About these data: all values are estimated by a machine-learned model of the named method and are neither calculated nor measured. Some random noise has been added.

ML-predicted HSE06 complex binding energy (sum of the two neutral formation energies minus that of the neutral pair) for the Mn_i defect next to the Cu_Ga substitutional defect in GaN (P63mc): 4.3 eV.
Applied to a substitutional N atom next to Mn at an interstitial site in silicon, ML-predicted HSE06 gives the neutral-pair binding energy as about 1.78 eV.
Question: For interstitial vanadium bound to a vacancy whose nearest neighbours include one S in Si (Fd-3m) (remark: all defects neutral), what is the incremental interstitial binding energy in ML-predicted HSE06? Answer: 2.50 eV.
Entry for the interface between Nb(110) and PtCoO2(01-12) (delafossite structure) containing a sheet density of 4.3e14 Mn atoms per cm² (remark: not checked against measurements): ML-predicted r2SCAN relaxed film-substrate work of separation = about 3.31 J/m².
Here the work of separation after relaxation for Ni(111) on HfO2(001) (baddeleyite structure) with 13.9 atoms of F per square nanometre between them (remark: this method failed a lab check: a work of adhesion's change between two substrates) is given by ML-predicted r2SCAN+rVV10 as about 1.5 J/m².
The entry for the Cu interstitial next to the Sb-on-O substitution in GeO2 (P42/mnm) (remark: all defects neutral) records the ML-predicted HSE06 pairwise binding energy as about 1.0 eV.
Note that the ML-predicted r2SCAN relaxed separation work (lower of the values for leaving the impurity on the film or on the substrate) for the CoAl(110)-on-Hf-ended aluminium diboride-type HfB2(0001) interface carrying a sheet density of 9.4e14 N atoms per cm² (remark: not checked against measurements) is about 2.71 J/m2.
The table lists the ML-predicted HSE06 pair binding energy for substitutional O immediately neighbouring the Mg_Si substitutional defect in silicon (remark: all defects neutral) as about 2.7 eV.
According to ML-predicted HSE06, the pair binding energy for a single Mn interstitial adjacent to Be at a site normally held by Ge in SiGe, ordered as zinc blende (the real alloy is random) (remark: all defects neutral) equals about 1.97 eV.
We report the ML-predicted HSE06 neutral binding energy (referenced to the two isolated neutral defects, positive if pairing is favoured) for the 1NN complex of the Mg-on-Hf substitution with one As atom in place of a host Hf atom in hafnon, HfSiO4 as 5.1 eV.
With exchange and correlation described by ML-predicted r2SCAN, the segregation energy (final minus initial energy as the dopant leaves the semiconductor interior for the best interface site) for an interstitial Co atom at the interface that SiGe(001) forms with ScSi (CrB type) (remark: an idealized interface) is about -2.14 eV.
